Estimates, from a fitted model

# ML-estimated bandgap [electronvolts]
HgPd₁.₉₆Co₀.₀₄Se₃ (mercury palladium cobalt selenide) is 0.62
MnBa(PO₄)₂ is 2.18
LiSbSe₂O₇ is 4.32
P2TlHg3Cl1.2Br1.8 is 2.02
Fe₀.₉₉Sc₀.₀₁MoClO₄ is 1.99
GaAs0.5P0.5O4 [P3121] is 5.99
BaZn₂O₃ (barium zinc oxide) is 3.78
Sr₀.₃Ba₂.₇Sb₂O₆ is 3.06